In place of calculations or measurements, all entries below give a machine-learned model's estimate of what the named method would yield. Some random noise has been added.

The table lists the estimated r2SCAN+rVV10 impurity-modified work of separation for Rh(111) on Al2O3(0001) (corundum structure) with 0.62 ML of Cl between them (remark: this method failed a lab check: a work of adhesion's change between two substrates) as about 0.7 J/m2.
[estimated r2SCAN] The work of separation for Tl(0001) bonded to MgB2(10-11) (aluminium diboride structure) with P at an areal density of 12.4 nm^-2 in between (remark: not checked against measurements) is 0.7 J/m².
For Ga(010) on rock salt-type VN(110) with 12.7 Ti atoms per square nanometre between them (remark: this method has passed no lab check, and failed one on pairs that react), the estimated r2SCAN+rVV10 relaxed work of adhesion is about 4.5 J/m².
With estimated r2SCAN, the relaxed separation work for the Pt(111)-on-fluorite-type CeO2(111) interface carrying an amount of P equivalent to 0.92 ML (remark: not checked against measurements) is 0.7 J/m2.
Method: estimated r2SCAN+rVV10; property: interfacial work of separation; structure: Pt(001) deposited over 0.33 ML of S on Sr-ended orthorhombic perovskite-type SrHfO3(101) (remark: this method failed a lab check: a work of adhesion's change between two substrates); value: about 0.9 J/m2.
Estimated r2SCAN puts the work of separation (relaxed separated slabs minus the joined interface, per unit area, with the impurity on its preferred side) for the Ag(001)/rock salt-type VC(001) boundary decorated with Al at an areal density of 14.3 nm^-2 (remark: not checked against measurements) at 1.8 J/m2.
